# ML estimates for real and hypothetical materials

crystal & theory & remark & electron barrier [eV] \\
\hline
Fm-3m LaSe(100) on F-43m GaSb(100) & ML-r2SCAN+rVV10 with HSE06 band edges & this method failed a lab check & 0.42 \\
KPrTe2(10-14) (R-3m) covered by CoSn2(110) (I4/mcm), coincidence cell 2 & ML-r2SCAN+rVV10 with HSE06 band edges & this method failed a lab check; 4f levels left out & 0.70 \\
MgO(100) (Fm-3m) covered by ScNi2(100) (Fd-3m), coincidence cell 2 & ML-r2SCAN+rVV10 with HSE06 band edges & this method failed a lab check & 2.44 \\
In4Sn3O12(001) (P-1) covered by Al(100) (Fm-3m), coincidence cell 2 & ML-r2SCAN+rVV10 with HSE06 band edges & this method failed a lab check & -0.68 \\
Ba2ZnSb2(010) (Ibam) covered by Ru5Si3(010) (Pbam) & ML-r2SCAN+rVV10 with HSE06 band edges & this method failed a lab check & 0.14 \\
NaInSe2(01-12) (R-3m) covered by TiSe(10-10) (P63/mmc) & ML-r2SCAN+rVV10 with HSE06 band edges & this method failed a lab check & 0.00 \\
SrO(100) (Fm-3m) covered by WP2(010) (Cmc21) & ML-r2SCAN+rVV10 with HSE06 band edges & this method failed a lab check & 3.71 \\
Pr2O2Te(103) (I4/mmm) covered by Al(100) (Fm-3m), coincidence cell 2 & ML-r2SCAN+rVV10 with HSE06 band edges & this method failed a lab check; 4f levels left out & 0.84 \\